Sn7H5F3O2 (P-1, No. 2)
functional: ML-r2SCAN+rVV10
conduction-band effective mass: 0.65 m_0

Se12H9BaO3S (P21/m)
functional: ML-r2SCAN+rVV10
conduction-band effective mass: 1.89 m_0

Rb3La2YS6 (C2/m, No. 12)
functional: ML-r2SCAN+rVV10
conduction-band effective mass: 0.64 m_0

MgCdZn2Te4 (I-4)
functional: ML-r2SCAN
conduction-band effective mass: 0.140 m_0

Rb3AcSb2O6 (P-3m1, No. 164)
functional: ML-r2SCAN
conduction-band effective mass: 1.09 m_0

Hg2Mg2OF6 (Fd-3m, No. 227)
functional: ML-r2SCAN+U
conduction-band effective mass: 0.45 m_0

Gd4Br3N2Cl3 (P-1, No. 2)
functional: ML-r2SCAN
conduction-band effective mass: 12.2 m_0

NaTaN2 (R-3m, No. 166)
functional: ML-r2SCAN
conduction-band effective mass: 0.60 m_0

GdTa3O9 (C2/c, No. 15)
functional: ML-r2SCAN+rVV10
conduction-band effective mass: 1.35 m_0

Dy3Ag3Bi4 (I-43d, No. 220)
functional: ML-r2SCAN
conduction-band effective mass: 0.265 m_0

CH6N8O5 (P21/m, No. 11)
functional: ML-r2SCAN+rVV10
conduction-band effective mass: 11.2 m_0

La3TiSbO9 (P21)
functional: ML-r2SCAN
conduction-band effective mass: 3.2 m_0